Formula, Theory, Remark, Work of separation [J/m²]
Pca21 HfO2(100) on Pm-3n V3Sn(111), ML-r²SCAN+rVV10, this method failed a lab check, 2.79
Pu2C3-type Y2C3(100) on top of hexagonal perovskite Ba5Ta4O15(0001), ML-r²SCAN+rVV10, this method failed a lab check, 1.34
P63/mmc Ti(0001) on P41212 TeO2(101), ML-r²SCAN+rVV10, this method failed a lab check, 6.11
P42/nmc ZrO2(001) on P4/mmm TiAlN2(001) [rock salt (100)], ML-r²SCAN+rVV10, this method failed a lab check, 2.24